Estimated by a model fitted to DFT

At the ML-estimated HSE06 level, F at an O site next to a Si atom occupying an O site in bixbyite In2O3 (remark: shallow levels aren't counted) shows a +1/0 charge-state transition energy above the VBM of 2.09 eV.
At the ML-HSE06 level, substitutional Sc on the Hf site and an interstitial N atom on neighbouring sites in polar orthorhombic HfO2 (remark: shallow levels aren't counted) shows a transition level above valence band (-1/-2) of 2.85 eV.